crystal, space group, method, "ħω_p (intraband, unscreened) [eV]"
rhombohedral Hf3NbAl8, "R3m, No. 160", ML-r²SCAN, 3.44
orthorhombic Ba10Zr3AgPb3F, "Cmmm, No. 65", ML-r²SCAN, 1.40
Al2Ir2Sn, Immm, ML-r²SCAN, 5.86
Sr2SbCuGa4, Amm2, ML-r²SCAN, 3.80